Neural-network predictions for real and hypothetical materials:

Calculations on SrClF (P4/nmm) with ML-r²SCAN (remark: without LO-TO splitting) yield a highest optical phonon frequency at Γ of 312 1/cm.

With ML-r²SCAN, we obtain for a neutral missing Pd atom in Y$_7$Pd$_3$ (P6$_3$mc) (Pd-rich limit) an energy of formation of 2.32 eV.